Machine-learning estimates, not calculations

Compound  Functional  Remark  Ideal work of separation [J m-2]
I4/mmm TiGa₃(101) with a Pm3̄n Mo₃Si(100) overlayer  ML-estimated r2SCAN+rVV10  -  3.66
Y(0001) in contact with Co2Si-structured Ni₂Si(210)  ML-estimated r2SCAN+rVV10  this method has passed no lab check, and failed one on pairs that react  3.53